Machine-learning estimates, not calculations

At the surrogate HSE06 level, Te$_{\mathrm{i}}$ migration in GeO$_2$ (germania) (space group P3$_1$21, trigonal) (α-quartz, q = +2) shows a migration barrier of 0.84 eV. At the ML-HSE06 level, a C dopant on an O site next to a Na dopant on a Sr site in tetragonal STO (space group I4/mcm, tetragonal) (remark: shallow levels aren't counted) shows a (5+/3+) CTL above the VBM of 1.95 eV. At the surrogate HSE06 level, Ta$_{\mathrm{i}}$ migration in Al$_2$O$_3$ (aluminum oxide) (space group C2/m, monoclinic) (θ-phase, q = +2) shows a migration barrier of 1.42 eV. According to estimated HSE06, a Co interstitial next to a N interstitial in Si (silicon) has a binding energy of the complex (Fermi energy at mid-gap, isolated defects minus complex) of 1.27 eV. According to ML-predicted HSE06, a Ti dopant on a Ga site next to an Y dopant on a Ga site in GaN (gallium nitride) (remark: shallow levels aren't counted) has a (+/0) CTL below the CBM of 0.31 eV. At the ML-predicted HSE06 level, a Sc dopant on a La site next to a C interstitial in rhombohedral perovskite LAO shows a binding energy of the complex (Sc$_{\mathrm{La}}^{×}$ + C$_{\mathrm{i}}^{••••}$ -> (Sc$_{\mathrm{La}}$-C$_{\mathrm{i}}$)$^{••••}$, isolated defects minus complex) of 1.2 eV. At the ML-predicted HSE06 level, an As antisite on the Ga site next to a K interstitial in GaAs (gallium arsenide) shows a binding energy of the complex (Fermi energy at the conduction band edge, isolated defects minus complex) of 0.37 eV. At the surrogate HSE06 level, a Be dopant on a Si site next to a N dopant on an O site in α-quartz silica (space group P3$_2$21, trigonal) shows a binding energy of the complex (Be$_{\mathrm{Si}}^{•}$ + N$_{\mathrm{O}}^{•}$ -> (Be$_{\mathrm{Si}}$-N$_{\mathrm{O}}$)$^{••}$, isolated defects minus complex) of 4.27 eV. According to ML-estimated HSE06, a La dopant on a Zr site next to a Ta dopant on a Zr site in HfZrO$_4$ (HZO) (space group Pc, monoclinic) (an ordered alloy) has a binding energy of the complex (La$_{\mathrm{Zr}}$′ + Ta$_{\mathrm{Zr}}^{•}$ -> (La$_{\mathrm{Zr}}$-Ta$_{\mathrm{Zr}}$)$^{×}$, isolated defects minus complex) of 0.26 eV. At the ML-r²SCAN level, S$_{\mathrm{i}}$ migration in SnO$_2$ (tin dioxide) (space group P4$_2$/mnm, tetragonal) (rutile, q = 0) shows a migration barrier of 0.74 eV. At the ML-estimated HSE06 level, a native C interstitial next to a Ni interstitial in 4H-silicon carbide shows a binding energy of the complex (neutral defects, isolated defects minus complex) of 1.6 eV. At the estimated HSE06 level, Ga on Mo's site next to O on S's site in 2H-MoS2 (space group P63/mmc) shows a binding energy of the complex (Ga$_{\mathrm{Mo}}$′ + O$_{\mathrm{S}}^{×}$ -> (Ga$_{\mathrm{Mo}}$-O$_{\mathrm{S}}$)′, isolated defects minus complex) of 0.27 eV. At the ML-HSE06 level, I$_{\mathrm{i}}$ migration in BN (boron nitride) (space group F$\bar{4}$3m, cubic) (zinc-blende, q = -1) shows a migration barrier of 2.97 eV. At the surrogate HSE06 level, La on Ce's site next to N on O's site in ceria (CeO2) (space group Fm-3m) shows a binding energy of the complex (neutral defects, isolated defects minus complex) of 1.45 eV. At the surrogate HSE06 level, Ga on Mg's site next to Sc on Mg's site in MgO (space group Fm-3m) shows a binding energy of the complex (Ga$_{\mathrm{Mg}}^{•}$ + Sc$_{\mathrm{Mg}}^{•}$ -> (Ga$_{\mathrm{Mg}}$-Sc$_{\mathrm{Mg}}$)$^{••}$, isolated defects minus complex) of -0.41 eV. At the ML-estimated HSE06 level, a Cl interstitial next to a vanadium interstitial in A-type lanthana shows a binding energy of the complex (Fermi energy at mid-gap, isolated defects minus complex) of 1 eV. According to estimated r²SCAN, Br$_{\mathrm{i}}$ migration in YOF (yttrium oxyfluoride) (space group R$\bar{3}$m, rhombohedral) (rhombohedral, q = +1) has a migration barrier of 1.23 eV. At the estimated HSE06 level, a Mg dopant on a Zn site next to an O interstitial in ZnSe (zinc selenide) (remark: shallow levels aren't counted) shows a (+/0) CTL above the VBM of 0.02 eV. According to estimated HSE06, N on O's site next to a vacancy of Hf in monoclinic HfO2 (space group P21/c) has a binding energy of the complex (Fermi energy at the conduction band edge, isolated defects minus complex) of -1.02 eV. According to ML-HSE06, a Sn dopant on a Si site next to a missing Si atom in beta-silicon nitride has a binding energy of the complex (Sn$_{\mathrm{Si}}^{×}$ + v$_{\mathrm{Si}}^{×}$ + h⁺ -> (Sn$_{\mathrm{Si}}$-v$_{\mathrm{Si}}$)$^{•}$, isolated defects minus complex) of 1.29 eV. At the ML-predicted r²SCAN level, vacancy-mediated Cl diffusion on the Ti sublattice in TiN (titanium nitride) shows a migration barrier of 3.9 eV. According to ML-estimated HSE06, La on Sn's site next to interstitial K in α-SnO (space group P4/nmm) has a binding energy of the complex (La$_{\mathrm{Sn}}$′ + K$_{\mathrm{i}}^{•}$ -> (La$_{\mathrm{Sn}}$-K$_{\mathrm{i}}$)$^{×}$, isolated defects minus complex) of 0.38 eV. At the ML-predicted HSE06 level, an Al dopant on a Sc site next to a Hf dopant on a Sc site in C-type scandia (remark: shallow levels aren't counted) shows a (−/2−) CTL above the VBM of 5.69 eV. At the ML-HSE06 level, a Sb dopant on an In site next to a Sc dopant on an In site in bixbyite indium(III) oxide (space group Ia$\bar{3}$, cubic) shows a binding energy of the complex (Fermi level at the host's own trapped hole's level, isolated defects minus complex) of -0.12 eV. At the estimated HSE06 level, Sn on Zr's site next to Sn on Zr's site in monoclinic ZrO2 (space group P21/c) shows a binding energy of the complex (Fermi level at the host's own trapped hole's level, isolated defects minus complex) of 0.03 eV. According to estimated HSE06, a Na dopant on an Al site next to a W dopant on an Al site in AlN (aluminum nitride) has a binding energy of the complex (Fermi energy at the conduction band edge, isolated defects minus complex) of -0.56 eV. At the ML-predicted r²SCAN level, Sn$_{\mathrm{i}}$ migration in ZrSiO$_4$ (zirconium silicate) (space group I4$_1$/amd, tetragonal) (zircon-type, q = +4) shows a migration barrier of 1.22 eV. At the surrogate HSE06 level, a Cr interstitial next to a Ni interstitial in zinc-blende GeSi (space group F$\bar{4}$3m, cubic) (an ordered alloy) (remark: shallow levels aren't counted) shows a (2+/+) CTL above the VBM of 0.03 eV. According to estimated HSE06, Ni$_{\mathrm{i}}$ migration in ZnO (zinc oxide) (q = 0) has a migration barrier of 0.79 eV. According to ML-predicted r²SCAN, Si migration by the interstitial mechanism in CaF2 (space group Fm-3m) (fluorite-type, charge +4) has a migration barrier of 2.33 eV. According to ML-predicted r²SCAN, H$_{\mathrm{i}}$ migration in ZnTe (zinc telluride) (q = +1) has a migration barrier of 0.5 eV. According to ML-estimated HSE06, a missing Se atom next to a Cr interstitial in 2H-tungsten diselenide (remark: shallow levels aren't counted) has a (+/0) CTL above the VBM of 0.73 eV.